Estimates, from a fitted model

Columns: ML-estimated thermal conductivity [W/m·K]; ML-estimated Young modulus [gigapascals]; ML-estimated volume per atom V₀ [Å³ per atom]
HHo(SO4)2 [Pbcn] | 2.14, 62, 12.06
RbIrSn2 | 6.3, 53, 28.3
orthorhombic Ba4Sn3S10 [Fmmm] | 0.91, 48.7, 27.3
AsCdSe | 1.89, 48.1, 25.2
Rb2MnSiS4 | 1.13, 28.6, 27.1
CuCr1.6Sn0.4S4 | 1.68, 94, 17.70
RbErRh4O8 | 4.64, 142, 12.28
cubic Ba0.09Sr0.91F2 [Fm-3m] | 4.61, 85, 16.72
In2Sb3O2 | 3.65, 45.5, 23.3
GeRuO4 | 12.3, 280, 10.03
SmCd2Si2 | 19.0, 102, 20.9
Sr2.958Ga0.042V2Si3O12H0.28 | 3.13, 159, 12.19
Gd2Hf2B3P3S19 | 1.38, 43.2, 22.2
TbTi2Fe20 | 12.1, 190, 12.96
AgPTe2 | 2.99, 44.3, 25.4
Ca5Ga2Sb6 | 1.38, 62, 28.9
TlBi0.97Te0.03S2 | 0.68, 48.3, 26.8
KAg5O3 | 1.04, 36.6, 17.91
Nd2BeHg5Te8S | 0.407, 42.7, 29.9
BaSr2Sb2 | 1.93, 40.0, 41.3
ZrAs2O7 | 5.6, 111, 14.89
Nd2CaSc2Zr2S11 | 1.22, 96, 21.2
Ga0.89C0.11N | 14.4, 242, 11.55
PdRhN | 25.9, 180, 11.76
BaSr0.9Ca0.1ZnP2 | 1.32, 69, 26.5
K5AlMo4O16 | 1.63, 40.9, 16.78
K2P3O8 | 1.81, 41.9, 15.08
Zr0.45Ti0.55MoSb | 6.6, 205, 18.66
Co0.87Y0.06B1.94 | 27.9, 352, 7.94
LaBiTe2O | 1.22, 59, 27.9
HfAl0.82O0.18 | 14.4, 199, 17.50
K2SmIn2Br11 | 0.456, 15.3, 34.8